Estimates for ideal, clean interfaces

Pm-3m LaPd3(110) on Pbcn Mo2C(101) | estimated r2SCAN+rVV10 | work of separation 3.36 J/m²
I-4 Zr3Te(110)/I41/amd Sn(100) stack | estimated r2SCAN+rVV10 | work of separation 3.15 J/m²
Fm-3m InTe(111)/Pm-3m Cu3Au(100) stack | estimated r2SCAN+rVV10 | work of separation 1.7 J/m²
P-3m1 Ag2F(01-11)/P63/mmc GaSe(0001) stack | estimated r2SCAN+rVV10 (remark: this method failed a lab check: work of separation) | work of separation 0.58 J/m²
Fm-3m Cu(111)/R-3c TeO3(10-11) stack | estimated r2SCAN+rVV10 (remark: this method failed a lab check: work of separation) | work of separation 2.99 J/m²
Fm-3m Ni(111) on Pm-3m ThRh3(100) | estimated r2SCAN+rVV10 | work of separation 4.2 J/m²
C2/m In2Ge2O7(110)/Fm-3m BaO(100) stack | estimated r2SCAN+rVV10 | work of separation 0.95 J/m²
Cmcm Pd3Te2(110)/Fm-3m Ag(111) stack | estimated r2SCAN+rVV10 | work of separation 1.81 J/m²
Pm-3m CoAl(110) on P63/mmc Ti3SiC2(0001) | estimated r2SCAN+rVV10 | work of separation 4.67 J/m²
TeO2(101) covered by K(110) | estimated r2SCAN+rVV10 (remark: this method failed a lab check: a work of adhesion's change between two substrates) | work of separation 1.05 J/m²
P42/mnm TaO2(100)/R-3 La4Ti3O12(0001) stack | estimated r2SCAN+rVV10 (remark: this method failed a lab check: work of separation) | work of separation 0.88 J/m²
Fm-3m Co(110)/P41212 TeO2(101) stack | estimated r2SCAN+rVV10 (remark: this method failed a lab check: work of separation) | work of separation 1.51 J/m²